Properties predicted by machine learning for materials that may not exist (not calculations)

We ran ML-DFT-r2SCAN on Ti₂RhGa in Cmmm and found that its E_f is -0.63 eV atom⁻¹.